Machine-learning estimates, not calculations

Task: estimate the surrogate r²SCAN+rVV10 result for P6/mmm LaZn5(10-10) on Fm-3m TiC(100).
Answer: W_sep 2.27 J/m^2

Task: estimate the surrogate r²SCAN+rVV10 result for CuZn (110) in contact with Ta-terminated tantalum nitride (10−12) (tungsten carbide type) (remark: this method has passed no lab check, and failed one on pairs that react).
Answer: W_sep 3.35 J/m^2

Q: What does surrogate r²SCAN+rVV10 give for cadmium (0001) in contact with β-NaFeO2-type lithium gallate (010) (remark: this method failed a lab check: a work of adhesion's change between two substrates)?
A: The W_sep is 0.66 J/m^2.

Q: What does surrogate r²SCAN+rVV10 give for a hexagonal SrPd5 (10-10)/rhombohedral bismuth (0001) junction?
A: The W_sep is 2.11 J/m^2.

Q: What does surrogate r²SCAN+rVV10 give for potassium (110) in contact with scheelite-type strontium molybdate (112) (remark: this method failed a lab check: a work of adhesion's change between two substrates)?
A: The W_sep is 0.64 J/m^2.

Q: What does surrogate r²SCAN+rVV10 give for P63/mmc Os(10-10) on Immm Ti3B4(001)?
A: The W_sep is 4.77 J/m^2.

Q: What does surrogate r²SCAN+rVV10 give for I4/mcm Ta2Ni(110) on I4/mmm MoSi2(101)?
A: The W_sep is 5.01 J/m^2.

Task: estimate the surrogate r²SCAN+rVV10 result for lanthanum (001) in contact with rutile-type iridium oxide (110) (remark: this method has passed no lab check, and failed one on pairs that react).
Answer: W_sep 5.18 J/m^2

Q: What does surrogate r²SCAN+rVV10 give for a CsCl-type TmTl (110)/titanium disilicide (021) [Cmcm] junction?
A: The W_sep is 2.23 J/m^2.

Task: estimate the surrogate r²SCAN+rVV10 result for a hexagonal molybdenum monocarbide (10-10)/fcc nickel (110) junction.
Answer: W_sep 4.44 J/m^2

Q: What does surrogate r²SCAN+rVV10 give for an orthorhombic titanium digermanide (111)/cubic tantalum nitride (100) junction?
A: The W_sep is 1.89 J/m^2.

Task: estimate the surrogate r²SCAN+rVV10 result for ruthenium (0001) in contact with W5Si3-type pentatungsten trisilicide (101) (remark: this method has passed no lab check, and failed one on pairs that react).
Answer: W_sep 5.37 J/m^2